Estimates, from a fitted model

Table. ML-estimated band gap [electronvolts].
Ba0.5Ca0.5LiP is 1.9
ZnCuSbS3 is 1.6
MnS0.06Se0.94 is 2.9
SrS0.4Se0.6 is 3.9
Al2SiTe3 is 1.9
ordered CdSi0.5Ge0.5P2 is 2.1
LiCeS2 is 2.2
Ge2Mo4P6O25 is 2.6